Q: What does ML-r2SCAN+rVV10 give for HfZrCl8 (space group Cc)?
A: The hole mass is 5.9 m₀.

Q: What does ML-r²SCAN give for AgYTe2O8 (space group I-4)?
A: The hole mass is 5.7 m₀.

Q: What does ML-r2SCAN+rVV10 give for BiNa2KI6 (space group C2)?
A: The hole mass is 3.5 m₀.

Task: estimate the ML-r2SCAN+rVV10 result for Pb2CuO2Cl2 (space group I-4).
Answer: hole mass 2.66 m₀

Q: What does ML-r2SCAN+U give for TiMnCu2Na4O8 (space group P-1)?
A: The hole mass is 5.0 m₀.

Task: estimate the ML-r2SCAN+rVV10 result for RbPbIrCl6 (space group P-31c).
Answer: hole mass 10.3 m₀

Q: What does ML-r2SCAN+U give for Li2CuMnF8 (space group C2/m)?
A: The hole mass is 9.2 m₀.

Task: estimate the ML-r2SCAN+U result for V16Zn15MgO48 (space group P4_2/nmc).
Answer: hole mass 10.0 m₀

Task: estimate the ML-r2SCAN+rVV10 result for C15H17N5Ge2 (space group P-1).
Answer: hole mass 8.0 m₀

Q: What does ML-r²SCAN give for CaNa6H8 (space group Fm-3m)?
A: The hole mass is 2.95 m₀.

Q: What does ML-r2SCAN+rVV10 give for NaK5S2Se (space group P321)?
A: The hole mass is 6.5 m₀.

Q: What does ML-r2SCAN+rVV10 give for Li2AgYBr6 (space group C2)?
A: The hole mass is 1.97 m₀.

Task: estimate the ML-r2SCAN+rVV10 result for SrGaAlTe4 (space group I222).
Answer: hole mass 0.58 m₀

Q: What does ML-r²SCAN give for Cu4GaAl3S8 (space group I2_12_12_1)?
A: The hole mass is 1.38 m₀.

Task: estimate the ML-r²SCAN result for V2CeCa4N7 (space group Cmc2_1).
Answer: hole mass 13.8 m₀

Task: estimate the ML-r2SCAN+U result for RaCoF5 (space group C2/m).
Answer: hole mass 12.2 m₀